# Approximate values from a learned model for possibly hypothetical materials

| formula | symmetry | theory | result |
|---|---|---|---|
| tetragonal Ni2SnSr2 | P4/mmm, #123 | ML-r2SCAN | reflectance at a wavelength of 550 nm 52.4 % |
| cubic Li7N4P | P-43m, #215 | ML-r2SCAN | predicted direct gap Eg^dir 3.62 eV |
| Sc3WO6 | P-1 | ML-r2SCAN+U | predicted direct gap Eg^dir 2.21 eV |
| tetragonal InNaNb8Pd5Te4 | P4/nmm, #129 | ML-r2SCAN+rVV10 | DOS at EF 0.536 per eV per atom |